Machine-learning estimates for materials that may not exist (not simulated directly):

Within ML-r2SCAN shifted to the HSE06 gap, monoclinic B2 Bi6 Mg5 O5 Se11 (space group #14) is found to have a refractive index at 589 nm of 3.81.

Within ML-r2SCAN shifted to the HSE06 gap, monoclinic lanthanum hafnium fluoride (LaHfF₇) (space group #4) is found to have a refractive index at 589 nm of 1.46.

Within ML-r2SCAN+rVV10 shifted to the HSE06 gap, C22H30O4Te2Si2 (space group P4/nmm) is found to have a refractive index at 589 nm of 1.95.

Within ML-r2SCAN+U shifted to the HSE06 gap, monoclinic magnesium manganese tantalum oxide (MgMnTa₄O₁₂) (space group #5) is found to have a refractive index at 589 nm of 2.18.

Within ML-r2SCAN+rVV10 shifted to the HSE06 gap, trigonal rubidium lithium erbium chloride (RbLi₂ErCl₆) (space group #149) is found to have a refractive index at 589 nm of 1.64.

monoclinic strontium calcium barium sulfide (Sr₂CaBaS₄) (space group #10) was studied in ML-r2SCAN+rVV10 shifted to the HSE06 gap, where its refractive index at 589 nm equals 2.19.

tetragonal Ce4 Mg2 O9 Rb4 Se3 (space group #122) was studied in ML-r2SCAN+rVV10 shifted to the HSE06 gap, where its refractive index at 589 nm equals 2.34.

monoclinic C₅H₆PO₇Sc₃ (space group #4) was studied in ML-r2SCAN+rVV10 shifted to the HSE06 gap, where its refractive index at 589 nm equals 1.84.

Within ML-r2SCAN+rVV10 shifted to the HSE06 gap, triclinic C₁₁H₁₅LaO₁₀ (space group #2) is found to have a refractive index at 589 nm of 1.68.

orthorhombic rubidium uranium vanadium oxide (RbUVO₆) (space group #74) was studied in ML-r2SCAN shifted to the HSE06 gap, where its refractive index at 589 nm equals 2.18.

Within ML-r2SCAN+rVV10 shifted to the HSE06 gap, triclinic H30 N4 O24 Sc2 Te8 (space group #2) is found to have a refractive index at 589 nm of 1.84.

CsAgMoCl6 (space group P-31c) was studied in ML-r2SCAN+U shifted to the HSE06 gap, where its refractive index at 589 nm equals 1.83.

monoclinic barium lead iodide (BaPb₂I₆) (space group #12) was studied in ML-r2SCAN+rVV10 shifted to the HSE06 gap, where its refractive index at 589 nm equals 2.39.

orthorhombic Cl6 Ir2 O2 Pb1 (space group #71) was studied in ML-r2SCAN+rVV10 shifted to the HSE06 gap, where its refractive index at 589 nm equals 2.55.

Within ML-r2SCAN+rVV10 shifted to the HSE06 gap, trigonal Br2 Gd2 Ge1 (space group #164) is found to have a refractive index at 589 nm of 2.34.

monoclinic C₁₇H₈Br₂F₄O₂ (space group #15) was studied in ML-r2SCAN+rVV10 shifted to the HSE06 gap, where its refractive index at 589 nm equals 1.88.

orthorhombic As6 S1 Se14 W3 (space group #62) was studied in ML-r2SCAN+rVV10 shifted to the HSE06 gap, where its refractive index at 589 nm equals 4.23.

GaAsF4 (space group I-42m) was studied in ML-r2SCAN shifted to the HSE06 gap, where its refractive index at 589 nm equals 1.70.

Within ML-r2SCAN+rVV10 shifted to the HSE06 gap, triclinic C₁₇H₁₀Br₂O₄F (space group #2) is found to have a refractive index at 589 nm of 2.00.

MgH4N4O6 (space group C2/c) was studied in ML-r2SCAN shifted to the HSE06 gap, where its refractive index at 589 nm equals 1.65.

monoclinic C₄H₄Br₂RuN₈O₆ (space group #14) was studied in ML-r2SCAN+rVV10 shifted to the HSE06 gap, where its refractive index at 589 nm equals 2.06.

Within ML-r2SCAN+rVV10 shifted to the HSE06 gap, tetragonal rubidium silver bromide (Rb₄AgBr₅) (space group #79) is found to have a refractive index at 589 nm of 1.71.

Na3Pr3MgMn3Te10 (space group Cm) was studied in ML-r2SCAN+rVV10 shifted to the HSE06 gap, where its refractive index at 589 nm equals 3.13.

cubic sodium nickel hydride (Na₆NiH₈) (space group #225) was studied in ML-r2SCAN shifted to the HSE06 gap, where its refractive index at 589 nm equals 1.80.

Within ML-r2SCAN+rVV10 shifted to the HSE06 gap, triclinic C₂H₁₀K₄N₂NiPbSe₄ (space group #2) is found to have a refractive index at 589 nm of 2.41.

Sr2BeSbP (space group Cmc21) was studied in ML-r2SCAN+rVV10 shifted to the HSE06 gap, where its refractive index at 589 nm equals 3.47.

Within ML-r2SCAN+rVV10 shifted to the HSE06 gap, orthorhombic F4 Ge1 Sn1 (space group #64) is found to have a refractive index at 589 nm of 1.86.

rhombohedral sodium hexafluorotantalate (NaTaF₆) (space group #148) was studied in ML-r2SCAN shifted to the HSE06 gap, where its refractive index at 589 nm equals 1.45.

orthorhombic rubidium dysprosium molybdenum oxide (RbDyMo₂O₈) (space group #60) was studied in ML-r2SCAN shifted to the HSE06 gap, where its refractive index at 589 nm equals 1.96.

Within ML-r2SCAN+rVV10 shifted to the HSE06 gap, C15H11BrO4 (space group P21) is found to have a refractive index at 589 nm of 1.89.

Within ML-r2SCAN shifted to the HSE06 gap+SOC, hexagonal Br5 Cl1 Na6 (space group #194) is found to have a refractive index at 589 nm of 1.69.

BaVF5 (space group P4bm) was studied in ML-r2SCAN+U shifted to the HSE06 gap, where its refractive index at 589 nm equals 1.54.